Surrogate-model predictions

Q: What does ML-r2SCAN give for Ba atom at an interstitial site [+2] in AlAs [F-43m] (zinc-blende)?
A: The kinetic barrier to long-range diffusion is 1.42 eV.

Q: What does estimated r2SCAN give for Te_Rh + V_Rh complex in Rh (fcc)?
A: The migration barrier is 1.83 eV.

Task: estimate the ML-HSE06 result for Pd atom at an interstitial site, q = +1 in bulk 2H-WSe2.
Answer: migration energy 0.76 eV

Task: estimate the ML-HSE06 result for C-site Re with an adjacent C vacancy with charge -1 in SiC (4H).
Answer: migration barrier 4.31 eV

Task: estimate the ML-r2SCAN result for the 0 state of interstitial Ge in zinc-blende ZnS.
Answer: migration barrier 0.73 eV

Task: estimate the surrogate HSE06 result for Ca migration by the interstitial mechanism in Sc2O3 [Ia-3] (bixbyite, charge +2).
Answer: energy barrier for diffusion (excluding formation) 1.8 eV

Q: What does estimated HSE06 give for oxygen migration by the vacancy mechanism in CdTe [F-43m] (zinc-blende, on Te's site, paired with a vacancy of Te, charge +4)?
A: The rate-limiting migration barrier is 1.1 eV.

Task: estimate the ML-estimated r2SCAN result for the W_Ga–V_Ga complex [0] in zinc-blende GaAs.
Answer: hopping barrier for long-range diffusion 2.25 eV

Q: What does estimated r2SCAN give for vacancy-mediated vanadium diffusion on the N sublattice in rock-salt titanium(III) nitride?
A: The migration barrier is 3.67 eV.

Task: estimate the estimated HSE06 result for vacancy-assisted Te on F sites (with V_F) [0] in YF3 [Pnma] (orthorhombic).
Answer: hopping barrier for long-range diffusion 1.77 eV

Q: What does ML-estimated r2SCAN give for the Co interstitial in the 0 charge state in cuprite Cu2O?
A: The activation energy for migration is 0.31 eV.

Task: estimate the surrogate r2SCAN result for interstitial Hf atoms carrying total charge 0 in Al2O3 [C2/m] (θ-phase).
Answer: diffusion barrier 1.19 eV